Surrogate-model predictions

Compound & Theory & Interface separation energy [J m-2] \\
\hline
cubic Sc$_3$InN(110)/fcc Au(111) junction & ML-predicted r²SCAN+rVV10 & 2.9 \\
I-42d CuPN2(110) on P63mc AlN(10-10) & ML-predicted r²SCAN+rVV10 & 1.85 \\